Q: What does ML-r2SCAN+rVV10 give for the interface between Ca (001) and BeAl₂O₄ (100) (remark: this method failed a lab check)?
A: The reversible work per unit area to separate the interface into two free surfaces is 1.82 J/m².

Task: estimate the ML-r2SCAN+rVV10 result for the interface between Fe (110) and Si-terminated RuSi (111) (remark: this method failed a lab check).
Answer: reversible work per unit area to separate the interface into two free surfaces 3.88 J/m²